Neural-network predictions for known or invented materials (not simulated directly).

compound & functional & interface energy [J/m²] \\
\hline
TaTe2 in contact with AlN(10-10) & ML-r²SCAN & 2.16 \\